Surrogate-model predictions

ML-predicted r2SCAN+rVV10 gives Pnma SrNbO3(100) on Im-3m Li(110) an interface separation energy of 1.04 J/m^2. ML-predicted r2SCAN+rVV10 predicts that cubic Pd3Sn (110) on a hexagonal cobalt (10-10) substrate has an interface separation energy of 3.54 J/m^2. ML-predicted r2SCAN+rVV10 predicts that tetragonal tin (101) on a MAX-phase V2GaC (0001) substrate has an interface separation energy of 3.32 J/m^2. ML-predicted r2SCAN+rVV10 gives orthorhombic molybdenum trioxide (100) on a cubic silicon (111) substrate an interface separation energy of 2.03 J/m^2. ML-predicted r2SCAN+rVV10 gives hexagonal LaCu2 (0001) on a trigonal praseodymium(III) oxide (0001) substrate (remark: this method failed a lab check: work of separation) an interface separation energy of 1.24 J/m^2. ML-predicted r2SCAN+rVV10 gives C2/m Pt3Si(11-1) on P63/mmc Sc2O2S(0001) (remark: this method failed a lab check: work of separation) an interface separation energy of 0.98 J/m^2. ML-predicted r2SCAN+rVV10 predicts that P-3m1 Pd3P2S8(0001) on P-3m1 TiS2(0001) has an interface separation energy of 0.14 J/m^2. ML-predicted r2SCAN+rVV10 predicts that orthorhombic barium carbonate (001) on a cubic gallium antimonide (110) substrate has an interface separation energy of 0.36 J/m^2. ML-predicted r2SCAN+rVV10 gives Pd(111) on Mo2N(101) (anti-anatase structure) (remark: this method has passed no lab check, and failed one on pairs that react) a work of interfacial separation per unit area of 3.69 J/m^2. ML-predicted r2SCAN+rVV10 predicts that cubic ScPt3 (100) on a hexagonal zirconium (0001) substrate has an interface separation energy of 5.64 J/m^2. ML-predicted r2SCAN+rVV10 gives cubic yttrium antimonide (100) on an orthorhombic BaPd (111) substrate an interface separation energy of 1.1 J/m^2. ML-predicted r2SCAN+rVV10 gives cubic ScPd3 (111) on a fluorite-type nickel disilicide (110) substrate an interface separation energy of 3.23 J/m^2. ML-predicted r2SCAN+rVV10 predicts that fcc copper (100) on a trigonal dititanium oxide (0001) substrate has an interface separation energy of 4.31 J/m^2. ML-predicted r2SCAN+rVV10 gives Cmcm Nb2B3(010) on I4/mcm V5Si3(101) an interface separation energy of 4.26 J/m^2. ML-predicted r2SCAN+rVV10 gives MAX-phase Ti2AlN (0001) on a trigonal Sb2Te (0001) substrate an interface separation energy of 2.19 J/m^2. ML-predicted r2SCAN+rVV10 predicts that Fm-3m VN(100) on P63/mmc Lu(0001) has an interface separation energy of 3.15 J/m^2.